Rough figures, taken from calculations and perturbed at random

approximate HSE06 gives Al on Hf's site next to Mg on Hf's site in HfZrO4 (space group Pc) (an ordered alloy) (remark: the host may rearrange around Al_Hf–Mg_Hf(+1); a lower state of Al_Hf–Mg_Hf(+1) may be missing; the host may rearrange around Al_Hf–Mg_Hf(0)) a (+1/0) donor level above the valence band of 0.54 eV.